Approximate values from a learned model for real and hypothetical materials (not calculations)

* orthorhombic Ni2H2O (#72): ML-HSEsol formation energy -0.45 eV per atom
* WCrRhIr (P-3m1): ML-DFT-r2SCAN formation energy -0.14 eV per atom